Estimated by a model fitted to DFT

According to surrogate r2SCAN+rVV10, hafnium dihydride (112) (I4/mmm) on a MgAg(100) (Pm-3m) substrate has a work of separation per unit area of 1.97 J/m^2.

According to surrogate r2SCAN+rVV10, Fm-3m TaC(100) on R-3m Bi2Te3(0001) (remark: this method failed a lab check: work of separation) has a work of separation per unit area of 0.65 J/m^2.